Neural-network predictions for real and hypothetical materials (not simulated directly).

Compound	Symmetry	Theory	Interband ε2 (5 eV)
Ca2MgAg5	Fm-3m, no. 225	ML-r2SCAN	3.72
SmSiGe	Cm, no. 8	ML-r2SCAN	9.4
SrMg2Al3	Cmcm, no. 63	ML-r2SCAN	2.77
Ba4Sr2Sc3Pd6	C2/m, no. 12	ML-r2SCAN	4.38